Estimates for ideal, clean interfaces

PtP2(110) on top of ZnAl2O4(110); ML-r2SCAN+rVV10; work of separation 1.54 J/m²